Surrogate-model predictions

When Pnma PtSi(101) on Cmcm Ca3VN3(001) is calculated with surrogate r²SCAN+rVV10 (remark: this method failed a lab check: work of separation), the ideal work of separation (W_sep) is 2.2 J m⁻². When CaAg(010) (Cmcm) grown on W2C(010) (Pbcn) is calculated with surrogate r²SCAN+rVV10, the ideal work of separation (W_sep) is 2.4 J m⁻². When Zr5Si3(10-10) (P6_3/mcm) grown on MgSe(100) (Fm-3m) is calculated with surrogate r²SCAN+rVV10 (remark: this method failed a lab check: work of separation), the ideal work of separation (W_sep) is 1.8 J m⁻². When ZnF2(110) (P4_2/mnm) grown on CuInO2(01-12) (R-3m) is calculated with surrogate r²SCAN+rVV10, the ideal work of separation (W_sep) is 0.7 J m⁻². When LaZn5(0001) (P6/mmm) grown on V3Si(100) (Pm-3n) is calculated with surrogate r²SCAN+rVV10, the ideal work of separation (W_sep) is 3.1 J m⁻². We ran surrogate r²SCAN+rVV10 on RuS2(100) (Pa-3) grown on BiOBr(001) (P4/nmm) and found that its ideal work of separation (W_sep) is 0.7 J m⁻². We ran surrogate r²SCAN+rVV10 on Im-3m K(110) on Fm-3m ZrB12(110) and found that its ideal work of separation (W_sep) is 1.5 J m⁻². We ran surrogate r²SCAN+rVV10 on WTe2(001) (Pmn2_1) grown on TmAu(110) (Pm-3m) and found that its ideal work of separation (W_sep) is 1.3 J m⁻². We ran surrogate r²SCAN+rVV10 on CaO2(001) (I4/mmm) grown on SmSI(0001) (R-3m) and found that its ideal work of separation (W_sep) is 0.3 J m⁻². When LaMg(110) (Pm-3m) grown on La(0001) (P6_3/mmc) is calculated with surrogate r²SCAN+rVV10, the ideal work of separation (W_sep) is 1.7 J m⁻². When YCu5(10-10) (P6/mmm) grown on Ti2AlN(0001) (P6_3/mmc) is calculated with surrogate r²SCAN+rVV10, the ideal work of separation (W_sep) is 3.6 J m⁻². We ran surrogate r²SCAN+rVV10 on Li(100) (Im-3m) grown on K2MgH4(001) (I4/mmm) (remark: this method failed a lab check: work of separation) and found that its ideal work of separation (W_sep) is 0.3 J m⁻².